Values estimated by a neural network (not first-principles results):

ML-r²SCAN run on Pt3Si/F-terminated diamond(110) Schottky junction finished: interface energy = -3.46 J/m²
ML-r²SCAN run on TlAg3S2 [C2/m, #12] (remark: without LO-TO splitting) finished: highest zone-center phonon frequency = 269 cm⁻¹
ML-r²SCAN run on Y2RhCu [P2_1/m, #11], neutral copper vacancy (V_Cu), Cu-rich chemical potentials finished: formation energy = 0.71 eV
ML-r²SCAN run on RuAu7 [C2/m] finished: shear modulus = 26.9 GPa
ML-r²SCAN run on BaSnS3 [C2, #5], neutral sulfur vacancy (V_S), S-rich chemical potentials finished: formation energy = 1.02 eV
ML-r²SCAN run on melt-quenched amorphous titanium lead oxynitride (Ti0.75Pb0.25O0.375N0.917) (remark: a learned potential made the glass) finished: static dielectric constant = 34.3
ML-r2SCAN+rVV10 with HSE06 band edges run on Ti3AlC(100)/Ba2ZnSb2(010) interface (remark: this method failed a lab check) finished: electron barrier = 0.10 eV
ML-r2SCAN+rVV10 run on K2LiAgTeS [Amm2, #38] finished: mean electron effective mass = 0.32 electron masses